Compound  Space group  System  Functional  Remark  Result
Ba2CaRhO6  Fm-3m  -  ML-r2SCAN  -  conduction-band effective mass 0.9 m_0
amorphous SiO$_{2}$/HfO$_{2}$ with a mixed-oxide dipole layer (75% Pm, 25% Gd)  -  -  ML-r2SCAN  a learned potential made the glass; this method failed a lab check; the HfO2 is largely crystalline  ΔV$_{th}$ -0.53 V
CsNaHgF$_{6}$  #149  (0001) slab  ML-r2SCAN  -  ionisation energy 7.4 eV
K2PbBr4  Cmmm  (010) surface  ML-r2SCAN+rVV10  -  surface formation energy 0.2 J/m2
Ba$_{2}$As$_{3}$  #5  point defect $\mathrm{Ba_{i}}$, in the growth environment that most promotes this defect  ML-r2SCAN+rVV10 with HSE06 band edges  further charges may be stable  ΔH$_{f}$ (E$_{F}$ = E$_{VBM}$ + E$_{g}$/2) 2.3 eV
Co$_{4}$P$_{24}$PtS$_{3}$  #12  -  ML-r2SCAN+rVV10  -  estimated energy band gap 0.0 eV
MnAg$_{4}$S$_{4}$  #164  -  ML-r2SCAN  -  Drude plasma frequency 1.9 eV
CuGa2AsS2  I-4m2  Mg on Ga's site, in the growth that favours it most  ML-r2SCAN with HSE06 band edges  further charges may be stable  ΔH$_{f}$ (E$_{F}$ = E$_{VBM}$ + E$_{g}$/2) 0.8 eV
Al3Ag  Fm-3m  (111) surface  an ML model of the study of adsorption in HSE06 (starting from r2SCAN's structures)  -  H adsorption energy (HSE06) 0.0 eV
CaWO$_{4}$  #13  (001) slab, from the bulk band edges  ML-HSE06  -  ionisation energy 8.6 eV
CsNbWO6  Cc  (33-1) surface, from the bulk band edges  ML-HSE06  -  ionisation energy 8.1 eV
Sc$_{2}$Mn$_{2}$BiSb$_{3}$O$_{12}$  #6  -  ML-r2SCAN0  without LO-TO splitting  ω$_{max}$(Γ) 750 1/cm